- Hg3 O6 Te1 in Ia-3d: ML-HSE06 static dielectric constant ε0 11.7
- amorphous In47Se40S13: ML-r2SCAN with HSE06's shift (remark: a learned potential made the glass; this method failed a lab check) predicted E_Tauc 0.99 eV
- cubic CdSe(110)/orthorhombic RbO(001) heterointerface: ML-r2SCAN+rVV10 with HSE06 band edges VBO (CdSe − RbO) -1.17 eV
- Sb2 Si1 Ti5(101) slab in I4/mcm: ML-r²SCAN electron work function 3.86 eV